These calculated values have been blurred a little, so none is exact.

The approximate DFT-HSE06 functional places the ΔE_m ([1 -1 1] direction) for diffusion of interstitial Na in cubic Y3Al5O12 (Ia-3d, cubic, garnet, singly positive) at 0.2 eV.
Approximate PBE0 ε(1+/3+) − E_v for a missing O atom neighboring a H interstitial in rhombohedral perovskite LaAlO3 (remark: the atom fills the vacancy): about 2.27 eV.
The predicted ε(1-/1+) − E_v for Y substituting for La neighboring a H interstitial in hexagonal La2O3, using approximate DFT-r2SCAN, is 2.9 eV.
The approximate DFT-HSE06 result for the pairing energy ((Ca_Ga–V_Ga)[2+] from Ca_Ga[1+] + V_Ga[1+], > 0 is attractive) of Ca on Ga's site next to a vacancy of Ga in wurtzite GaN (P63mc) (remark: Ca_Ga–v_Ga(+2) can rearrange into a lower defect; the host may rearrange around Ca_Ga–v_Ga(+2); Ca_Ga–v_Ga can rearrange into a lower defect) is about 3.0 eV.
For Sn in place of Ge or Si at the interface of Si0.5Ge0.5 on Si(110) (1.19×10¹⁴ per cm²) (remark: the alloy is an ordered stand-in), we find the approximate DFT-r2SCAN energy for Si-site substitution in the third atomic layer of Si with respect to the main interfacial site to be 0.0 eV.
The segregation energy relative to bulk silicon for substitutional S on Ge or Si sites at the Si0.75Ge0.25/Si(110) interface (incorporated dose: 0.6x10^14 at/cm2) (remark: the alloy is an ordered stand-in), according to approximate DFT-r2SCAN, is -0.1 eV.
We report the approximate DFT-r2SCAN E_b(sol–vac) (attraction positive) for Ga migration by the vacancy mechanism in Mo (Im-3m, bcc, on Mo's site, paired with a vacancy of Mo) as 0.29 eV.
The table lists the approximate HSE06+SOC conduction-band edge of Al0.0625Ga0.9375As0.125Sb0.875 above that of InAs for the interface of InAs with Al0.0625Ga0.9375As0.125Sb0.875 (substrate: InAs(110)) as 0.84 eV.
